# Machine-learning estimates for known or invented materials (not calculations)

ML-r2SCAN run on Tb3Hf3Ta6CrN4 [C2/m] finished: calculated density = 13 g cm⁻³